Surrogate-model predictions for possibly hypothetical materials (not simulated directly):

compound & method & remark & result \\
\hline
a-Ge–Ta–O (19.1 at.% Ge, 12.2 at.% Ta and 68.7 at.% O) & ML-r2SCAN meta-GGA & a learned potential made the glass & estimated band gap Eg including band-tail states 3.86 eV \\
amorphous Sb23Ga12Se65 & ML-r2SCAN+D3 & a learned potential made the glass & estimated band gap Eg excluding band-tail states 1.31 eV \\
a-SiAsSbTe (atomic ratio Si:As:Sb:Te = 11:40:33:16) & ML-HSE06 hybrid DFT & a learned potential made the glass & estimated band gap Eg excluding band-tail states 1.36 eV \\
amorphous Si49Ti37Ta14 oxynitride with 35% N & ML-r2SCAN meta-GGA & a learned potential made the glass & estimated band gap Eg including band-tail states 2.06 eV \\
a-Si–Ta–Sr–O (17.9 at.% Si, 9.8 at.% Ta, 6.1 at.% Sr and 66.3 at.% O) & ML-HSE06 hybrid DFT & a learned potential made the glass & estimated band gap Eg including band-tail states 5.11 eV \\
amorphous Si9Sb9Se82 & ML-HSE06 hybrid DFT & a learned potential made the glass & estimated band gap Eg excluding band-tail states 2.05 eV \\
amorphous Ta40Si32La28 oxynitride with 16% N & ML-r2SCAN meta-GGA & a learned potential made the glass & estimated band gap Eg including band-tail states 3.17 eV \\
a-Si–Y–Mg–O (25.8 at.% Si, 6.7 at.% Y, 2.8 at.% Mg and 64.6 at.% O) & ML-HSE06 hybrid DFT & a learned potential made the glass & estimated band gap Eg including band-tail states 5.83 eV \\